Properties predicted by machine learning for possibly hypothetical materials (not first-principles results).

* BeTl2CdPdBr6Cl2 (space group Cm, no. 8): ML-r2SCAN+rVV10 electron density of states mass 4 m_e
* Na4TiTeO6 (space group C2, no. 5): ML-r2SCAN+U electron density of states mass 4 m_e
* Cs3CeP2S8 (space group R-3, no. 148): ML-r2SCAN+rVV10 electron density of states mass 15 m_e
* Bi13H16N4O4S (space group P1, no. 1): ML-r2SCAN+rVV10 electron density of states mass 1.6 m_e
* Rb3MnW3Cl22 (space group P-1, no. 2): ML-r2SCAN+U+rVV10 electron density of states mass 5 m_e
* Ce2TeSe2 (space group P-3m1, no. 164): ML-r2SCAN+rVV10 electron density of states mass 8 m_e
* Ba2LaPaN4 (space group P2/m, no. 10): ML-r2SCAN+rVV10 electron density of states mass 0.6 m_e
* YAuSnTe3 (space group P2_1/m, no. 11): ML-r2SCAN+rVV10 electron density of states mass 0.7 m_e
* C13H11ClCuN3 (space group Cmc2_1, no. 36): ML-r2SCAN+rVV10 electron density of states mass 6 m_e
* CuCoTlF6 (space group P-31c): ML-r2SCAN+U electron density of states mass 17 m_e
* Na6Al2Ge3Mo9Se16 (space group C2/m, no. 12): ML-r2SCAN electron density of states mass 1.6 m_e
* Ba3Te2O9 (space group R-3c, no. 167): ML-r2SCAN electron density of states mass 0.5 m_e